Dy4N2Te3 (P21/c) by ML-r²SCAN+rVV10 → electron effective mass 1.75 m0
Cs4SnPdSbSi3 (Imm2, no. 44) by ML-r²SCAN → mean κ_lat at 300 K with no phonon–isotope scattering (r2SCAN phonon BTE) 0.292 W/m-K
Cs2Rb2HgSb2 (R-3m, no. 166) by ML-r²SCAN+rVV10 → effective hole mass 1.39 m0
amorphous Si66Ca34 oxynitride with 50% N by ML-r²SCAN (remark: a learned potential made the glass) → static dielectric constant ε_0 9.9